compound, theory, remark, work of separation [J m-2]
I4/mmm In(110) on Cmcm Sr3Sn2O7(100), ML-r2SCAN+rVV10, this method failed a lab check, 0.7